Machine-learning estimates, not calculations

When rock salt-type VC(001) with a CuAu(101) overlayer is calculated with ML-r2SCAN+rVV10 (remark: this method has passed no lab check, and failed one on pairs that react), the work of separation is 1.95 J/m².
When the L12 TmIn3(111)/B2 ThTe(111) interface is calculated with ML-r2SCAN+rVV10, the work of separation is 1.87 J/m².
When Pm-3m PaIr3(111) on R-3m Bi3Se4(0001) is calculated with ML-r2SCAN+rVV10, the work of separation is 2.1 J/m².
When the cubic RuAl(110)/Nowotny–Juza LiZnP(110) interface is calculated with ML-r2SCAN+rVV10 (remark: this method failed a lab check: work of separation), the work of separation is 2.49 J/m².
We ran ML-r2SCAN+rVV10 on the h-YInO3(10-10)/orthorhombic RuAs2(101) interface and found that its work of separation is 1.49 J/m².
When the face-centered cubic Pd(100)/ζ-Fe2N-type W2C(010) interface is calculated with ML-r2SCAN+rVV10, the work of separation is 4.67 J/m².
We ran ML-r2SCAN+rVV10 on the cubic FeSi(110)/tetragonal MnO2(110) interface and found that its work of separation is 2.21 J/m².
When the orthorhombic TiGe2(010)/body-centered cubic Li(100) interface is calculated with ML-r2SCAN+rVV10, the work of separation is 1.77 J/m².
We ran ML-r2SCAN+rVV10 on δ-MoN-type MoN(10−11) with a Li(110) overlayer (remark: this method has passed no lab check, and failed one on pairs that react) and found that its work of separation is 2.6 J/m².
When the hexagonal WS2(0001)/trigonal HfS2(0001) interface is calculated with ML-r2SCAN+rVV10, the work of separation is 0.28 J/m².
When the cubic CoSi2(111)/rhombohedral RbSmO2(0001) interface is calculated with ML-r2SCAN+rVV10 (remark: this method failed a lab check: work of separation), the work of separation is 0.51 J/m².
We ran ML-r2SCAN+rVV10 on the hexagonal Mo2GaC(0001)/orthorhombic CaSnO3(001) interface (remark: this method failed a lab check: work of separation) and found that its work of separation is 3.26 J/m².